Surrogate-model predictions

1. olivine-type BeAl2O4(100) covered by bcc Nb(100): ML-estimated r2SCAN+rVV10 (remark: this method failed a lab check: work of separation) work of separation 2.2 J/m2
2. foordite SnNb2O6(001) covered by fcc Rh(100): ML-estimated r2SCAN+rVV10 (remark: this method failed a lab check: work of separation) work of separation 1.6 J/m2
3. Pm-3n Nb3Ge(100) on Pm-3n Mo3Si(110): ML-estimated r2SCAN+rVV10 work of separation 4.8 J/m2
4. rhombohedral PdCoO2(0001) covered by cubic SrPd2(111): ML-estimated r2SCAN+rVV10 work of separation 3.3 J/m2
5. cubic Mo3Si(100) covered by CsCl-type LiTl(100): ML-estimated r2SCAN+rVV10 work of separation 2.5 J/m2
6. caesium chloride-structured RuSi(110) covered by Mg(0001): ML-estimated r2SCAN+rVV10 (remark: this method has passed no lab check, and failed one on pairs that react) work of separation 2.3 J/m2
7. hexagonal ScB2(0001) covered by cubic YH2(111): ML-estimated r2SCAN+rVV10 work of separation 3.4 J/m2
8. cuprite Cu2O(110) covered by tetragonal CuAl2(110): ML-estimated r2SCAN+rVV10 (remark: this method failed a lab check: work of separation) work of separation 2.2 J/m2
9. cubic LaSb(100) covered by tetragonal Sn(110): ML-estimated r2SCAN+rVV10 work of separation 1 J/m2
10. tetragonal MgF2(101) covered by α-Pa(110): ML-estimated r2SCAN+rVV10 (remark: this method failed a lab check: work of separation) work of separation 1.2 J/m2
11. tetragonal BaSrTi2O6(100) [perovskite (110)] covered by rutile RuO2(100): ML-estimated r2SCAN+rVV10 (remark: this method failed a lab check: work of separation) work of separation 2.1 J/m2
12. zircon-structured YPO4(100) covered by Al(001): ML-estimated r2SCAN+rVV10 (remark: this method failed a lab check: a work of adhesion's change between two substrates) work of separation 0.8 J/m2
13. hexagonal Ti2AlC(0001) covered by γ′-Cu3Al(021): ML-estimated r2SCAN+rVV10 work of separation 4.1 J/m2
14. orthorhombic GeAsSe(001) covered by B20 PdGa(110): ML-estimated r2SCAN+rVV10 (remark: this method failed a lab check: work of separation) work of separation 0.9 J/m2
15. β-PbF2(111) covered by hexagonal Zr(10-10): ML-estimated r2SCAN+rVV10 (remark: this method failed a lab check: work of separation) work of separation 2.5 J/m2
16. CsCl-type NdZn(100) covered by tetragonal TiAlN2(001) [rock salt (100)]: ML-estimated r2SCAN+rVV10 work of separation 2 J/m2
17. scheelite CaWO4(001) covered by tetragonal Sr2TiO4(001): ML-estimated r2SCAN+rVV10 work of separation 0.8 J/m2
18. hexagonal Be(10-11) covered by AlB2-type YSi2(11-20): ML-estimated r2SCAN+rVV10 work of separation 1.8 J/m2
19. hexagonal BeO(10-10) covered by fcc Co(111): ML-estimated r2SCAN+rVV10 (remark: this method failed a lab check: work of separation) work of separation 1 J/m2
20. trigonal NiTe2(0001) covered by hexagonal SrAg5(0001): ML-estimated r2SCAN+rVV10 work of separation 1.3 J/m2
21. hexagonal Pt2Ge(10-11) covered by orthorhombic CrB(010): ML-estimated r2SCAN+rVV10 work of separation 3.9 J/m2
22. P-62m Pd2Ge(10-10) on P63mc CdSe(10-10): ML-estimated r2SCAN+rVV10 (remark: this method failed a lab check: work of separation) work of separation 1.2 J/m2
23. monoclinic HfSe3(001) covered by tetragonal Ir3Si(001): ML-estimated r2SCAN+rVV10 (remark: this method failed a lab check: work of separation) work of separation 1.6 J/m2
24. tetragonal ThOSe(001) covered by tetragonal Ti4O5(100): ML-estimated r2SCAN+rVV10 (remark: this method failed a lab check: work of separation) work of separation 1.1 J/m2